Ta12Ge5 [R32], (0001) surface / ML-BEEF-vdW, on RPBE's structures / ΔE_ads of H* (DFT, BEEF-vdW) -1.02 eV
Ir4As3Se5 [R3], (01-15) surface / ML-RPBE / carbon adsorption energy calculated with the RPBE functional 2.95 eV
Mg2Rh3Si5 [C2/c], (001) surface / ML-r²SCAN / hydrogen adsorption energy calculated with the r²SCAN functional -0.32 eV
MoGe [P4/nmm], (201) surface / ML-RPBE / oxygen adsorption energy calculated with the RPBE functional -0.35 eV
ZrCu3B2 [C2/m], (20-1) surface / ML-r²SCAN / fluorine adsorption energy calculated with the r²SCAN functional -1.90 eV
ZrTi2Si [P4/mmm], (112) surface / an ML model of the study of adsorption in HSE06+D4 (starting from r²SCAN's structures) / energy change on oxygen adsorption using the HSE06 hybrid functional with Grimme's D4 dispersion -3.58 eV
Mg4Pd4Pt5 [I4/m], (100) surface / ML-RPBE / carbon adsorption energy calculated with the RPBE functional 2.61 eV
ScPt4In3 [Cmme], (110) surface / ML-r²SCAN / fluorine adsorption energy calculated with the r²SCAN functional -1.17 eV
Zn2TiGa [Fm-3m], (110) surface / ML-RPBE / hydrogen adsorption energy calculated with the RPBE functional -0.38 eV
HfTc4B2 [P4_2/mnm], (110) surface / ML-BEEF-vdW, on RPBE's structures / ΔE_ads of N* (DFT, BEEF-vdW) -1.64 eV
Pt3Ag2Au4 [C2/m], (100) surface / an ML model of the study of adsorption in HSE06+D4 (starting from r²SCAN+rVV10's structures) / energy change on sulfur adsorption using the HSE06 hybrid functional with Grimme's D4 dispersion -0.85 eV
La2S3 [C2/m], (31-3) surface / ML-r²SCAN / hydrogen adsorption energy calculated with the r²SCAN functional 0.89 eV
Cu2BiTe [P-6m2], (11-22) surface / ML-RPBE / nitrogen adsorption energy calculated with the RPBE functional 1.71 eV
Ca4Al15 [R-3m], (0001) surface / ML-r²SCAN / ΔE_ads(NH3) at the r²SCAN level -0.82 eV
Ni3PtC [Pm-3m], (100) surface / ML-RPBE / nitrogen adsorption energy calculated with the RPBE functional -0.10 eV
LaCu2Bi2 [Cmcm], (151) surface / ML-RPBE / carbon adsorption energy calculated with the RPBE functional 3.50 eV